| formula | space group | case | theory | remark | result |
|---|---|---|---|---|---|
| 1L PbI<sub>2</sub> contacted by Pb(100) | - | - | ML-r²SCAN+rVV10 | - | unrelaxed work of separation 0.22 J/m² |
| ZrPt<sub>3</sub>/InP(110) contact | - | - | ML-DFT (r2SCAN) | - | interface energy 0.81 J/m² |
| Zn | Fm-3m | single strontium impurity atom | ML-DFT (r2SCAN) | - | heat of solution from its element 1.08 eV |
| GaAs/In<sub>0.625</sub>Al<sub>0.375</sub>P interface, coherently strained to (001)-oriented In<sub>0.25</sub>Ga<sub>0.75</sub>As | - | - | ML-HSE06 + spin-orbit coupling | this method failed a lab check | hole barrier from the first layer into the second 0.69 eV |
| Zn<sub>2</sub>GaTiSiAs<sub>5</sub> | C222<sub>1</sub> | - | ML-r²SCAN+rVV10 | - | energy of formation -0.36 eV/atom |
| Li<sub>2</sub>Y<sub>2</sub>FeS<sub>5</sub> | C2/m | (100) surface | ML-DFT (r2SCAN) | - | ionization energy 4.28 eV |
| Co3(AsO4)Cl | P213 | - | ML-DFT (r2SCAN) | - | mean electron mass 8.5 m_e |
| WC(10-10)/NaYS<sub>2</sub>(10-11) interface | - | - | ML-r²SCAN+rVV10 | this method failed a lab check | work of separation 0.73 J/m² |
| Ba<sub>0.5</sub>Pb<sub>0.5</sub>Hf<sub>0.75</sub>Ti<sub>0.25</sub>O<sub>3</sub>/KTaO<sub>3</sub> interface, coherently strained to (001)-oriented La<sub>0.5</sub>Bi<sub>0.5</sub>In<sub>0.5</sub>Lu<sub>0.5</sub>O<sub>3</sub> | - | - | an ML model of a dielectric-dependent hybrid + spin-orbit coupling | this method failed a lab check | hole barrier from the first layer into the second 0.40 eV |
| Si<sub>3</sub>CeO<sub>4</sub>W<sub>3</sub> | Amm2 | - | ML-hybrid DFT (HSE06) | - | predicted band gap 0.00 eV |
| B<sub>2</sub>Mn<sub>2</sub>O<sub>7</sub> | Fd-3m | B vacancy migration, ion charge: 3, path: the easiest | ML-HSE06 on a learned potential's paths | - | migration barrier 2.39 eV |
| BaPd(111)/Y<sub>3</sub>TaO<sub>7</sub>(010) interface | - | - | ML-r²SCAN+rVV10 | this method failed a lab check | work of separation 1.16 J/m² |
| Be<sub>2</sub>V<sub>2</sub>O<sub>7</sub> | Cm | - | ML-r²SCAN+rVV10 | - | energy of formation -2.63 eV/atom |
| BaO | Pm-3m | (211) surface, from the bulk band edges | ML-hybrid DFT (HSE06) | - | ionization energy 3.61 eV |
| Nb<sub>5</sub>Te<sub>4</sub>(110)/Y<sub>2</sub>Si<sub>2</sub>O<sub>7</sub>(110) interface | - | - | ML-r²SCAN+rVV10 | this method failed a lab check | work of separation 0.56 J/m² |
| CaLa<sub>2</sub>AlN | P4/mmm | (110) surface | ML-DFT (r2SCAN) | - | surface energy 0.88 J/m2 |
| TiAl(101) on top of LiO(0001) | - | - | ML-r²SCAN+rVV10 with HSE06 band edges | this method failed a lab check | electron barrier 2.82 eV |
| Sr<sub>5</sub>Mg<sub>4</sub>ZnP<sub>2</sub>Rh<sub>10</sub> | Pmmm | Mg<sub>i</sub> migration, path: the easiest | ML-r²SCAN on a learned potential's paths | - | migration barrier 0.54 eV |
| Mg3In2Cl8 | C2/m | - | ML-r²SCAN+rVV10 | - | hole mass 1.49 m_e |
| Cu | - | single niobium impurity atom | ML-DFT (r2SCAN) | - | heat of solution from its element 1.32 eV |
| Ta<sub>4</sub>Nb<sub>2</sub>In<sub>3</sub>Ir<sub>4</sub>Ru<sub>2</sub> | Pmmm | - | ML-DFT (r2SCAN) | - | shear modulus 91 GPa |
| Hf<sub>3</sub>ZrC<sub>4</sub> | Pm-3m | - | ML-DFT (PBEsol) | - | energy of formation -0.98 eV/atom |
| Hf3Fe10Ir6Rh5 | C2/m | - | ML-DFT (r2SCAN) | - | plasma frequency 2.64 eV |
| Zr6Nb3Si2Ge | Pmmm | (100) surface | ML-DFT (r2SCAN) | - | work function 3.81 eV |